Recall that the ML-estimated thermal conductivity of Ag2I3Rb is 0.269 W/(m K).
Recall that the ML-estimated thermal conductivity of Cs₆Zr₃O₉ is 1.03 W/(m K).
Recall that the ML-estimated thermal conductivity of LaWAsSe₃S₂ is 0.134 W/(m K).
Recall that the ML-estimated thermal conductivity of Hf₃Ni₃Cl₄ is 4.36 W/(m K).
Recall that the ML-estimated thermal conductivity of GaS₂ is 21.6 W/(m K).
Recall that the ML-estimated thermal conductivity of BaTeSe₃ is 0.56 W/(m K).
Recall that the ML-estimated thermal conductivity of Bi₂Fe₂O₅ is 1.39 W/(m K).
Recall that the ML-estimated thermal conductivity of Eu₄Pt₅ is 10.7 W/(m K).